Estimated by a model fitted to DFT

* CuAu-I ordered InGaAs2, substitutional Mo on the In sublattice paired with a H atom at an interstitial site, an ordered alloy: ML-HSE06 equilibrium binding energy at the conduction band's bottom 0.4 eV
* rutile SnO2 (P42/mnm), nearest-neighbor pair of a Na interstitial and a Sb_Sn substitution: estimated HSE06 binding energy (positive if they attract) (Fermi level at the conduction band's bottom) -0.36 eV
* diamond, Al on C's site next to interstitial Ni: estimated HSE06 binding energy associated with Al_C(0) + Ni_i(+1) → Al_C–Ni_i(+1) 1.96 eV
* zinc-blende GaP, Sr on Ga's site next to Te on P's site: estimated HSE06 binding energy (positive if they attract) (Sr_Ga(-1) + Te_P(+1) → Sr_Ga–Te_P(0)) 0.43 eV
* α-quartz SiO2, Al substituting for Si with the Fe_i defect as its nearest neighbour: ML-estimated HSE06 binding energy of the neutral pair 4.44 eV
* cubic In2O3, Li at an interstitial site directly beside an extra Cu atom between lattice sites: estimated HSE06 binding energy (positive if they attract) (Cu_i(+2) + Li_i(+1) → Cu_i–Li_i(+3)) -0.53 eV
* tetragonal SrTiO3, complex of an As atom occupying a Ti site and a W atom occupying a Ti site: surrogate HSE06 charge-conserving binding energy for As_Ti(-1) + W_Ti(+2) → As_Ti–W_Ti(+1) 0.09 eV
* wurtzite AlN (P63mc), carbon substituting for nitrogen next to a potassium atom at an interstitial site: estimated HSE06 binding energy of the +4 complex -0.42 eV
* monoclinic ZrO2, nearest-neighbour configuration of the Nb-on-Zr substitution and Fe occupying one Zr site: ML-predicted HSE06 pair binding energy (Fe_Zr(-2) + Nb_Zr(-1) → Fe_Zr–Nb_Zr(-3)) -0.29 eV
* beta-Ga2O3 (C2/m), complex of a F interstitial and interstitial H: ML-HSE06 binding energy of the +1 complex 0.29 eV
* InGaZnO4 (P2/m), As substituting for In paired with substitutional Nb on the Zn sublattice, an ordered alloy: ML-HSE06 neutral complex dissociation energy 0.24 eV
* diamond-cubic Ge (Fd-3m), Be_Ge-Bi_Ge complex: surrogate HSE06 binding energy (positive if they attract) (Fermi level at mid-gap) 0.83 eV
* ferroelectric orthorhombic HfO2, P on the O sublattice directly beside substitutional I on the O site: ML-predicted HSE06 reaction energy gain for I_O(+1) + P_O(+5) → I_O–P_O(+6) 0 eV
* HfZrO4 (Pc), Zr vacancy beside a Hf_Zr substitution, an ordered alloy: ML-predicted HSE06 binding energy of the neutral pair 0.12 eV
* wurtzite ZnO (P63mc), F on O's site next to Sr on Zn's site: ML-HSE06 binding energy for F_O(+1) + Sr_Zn(0) → F_O–Sr_Zn(+1) 0.28 eV
* rutile GeO2 (P42/mnm), Cl on O's site next to interstitial Li: surrogate HSE06 binding energy of the neutral pair -0.23 eV